| Crystal | Symmetry | Functional | Maximum plasma frequency [eV] |
|---|---|---|---|
| orthorhombic TiNb11 | Cmmm | ML-r²SCAN | 6.91 |
| GePd2Sb | Cmcm | ML-r²SCAN | 5.93 |